Ba2Pd4InSn3 (P-4m2) by ML-r2SCAN → worst-axis ρ_0λ 28.2 ×10⁻¹⁶ Ω m²
InNiPt14Ti (P21/m) by ML-r2SCAN → worst-axis ρ_0λ 14.5 ×10⁻¹⁶ Ω m²
FeMnSi (P-62m) by ML-r2SCAN → worst-axis ρ_0λ 24.5 ×10⁻¹⁶ Ω m²
LaAu3In (Cmcm) by ML-r2SCAN → worst-axis ρ_0λ 21.2 ×10⁻¹⁶ Ω m²
Bi2Pd8Si (C2/m) by ML-r2SCAN → worst-axis ρ_0λ 21.6 ×10⁻¹⁶ Ω m²
Cu3LaPd2 (Cmmm) by ML-r2SCAN → worst-axis ρ_0λ 25.1 ×10⁻¹⁶ Ω m²
Rh3Ru3V3Zn5Zr4 (Cmcm) by ML-r2SCAN → worst-axis ρ_0λ 40.3 ×10⁻¹⁶ Ω m²
AlGaHfZn (Pmmm) by ML-r2SCAN → worst-axis ρ_0λ 15.0 ×10⁻¹⁶ Ω m²
GaGe2MnSn2Th12 (R3m) by ML-r2SCAN → worst-axis ρ_0λ 38.5 ×10⁻¹⁶ Ω m²
AlCaInSr (C2/m) by ML-r2SCAN → worst-axis ρ_0λ 55 ×10⁻¹⁶ Ω m²
Al5Ho4Ir5Y2 (Cmc21) by ML-r2SCAN → worst-axis ρ_0λ 40.4 ×10⁻¹⁶ Ω m²
C2MnV5 (I4/mmm) by ML-r2SCAN → worst-axis ρ_0λ 18.0 ×10⁻¹⁶ Ω m²